Approximate values from a learned model for real and hypothetical materials:

TaFeO4 in I41/amd, Si on Fe's site by ML-r2SCAN with HSE06 band edges (remark: further charges may be stable) -> charge-state transition level (0/−) referenced to the VBM 3.4 eV